Estimated by a model fitted to DFT

Q: What does ML-HSE06 give for Fe on Hf's site next to Zr on Hf's site in monoclinic HfO2 [P21/c] (remark: shallow levels aren't counted)?
A: The trap level E_t − E_v (−1/−2) is 3.38 eV.